Estimates for ideal, clean interfaces

According to ML-predicted r²SCAN+rVV10, I4mm Pb2ZrTiO6(110) [perovskite (100)] on Fdd2 Au2O3(110) has a work of separation of 1.91 J m-2.
At the ML-predicted r²SCAN+rVV10 level, Fm-3m TiN(100) on P4/mmm MnPd(101) shows a work of separation of 1.83 J m-2.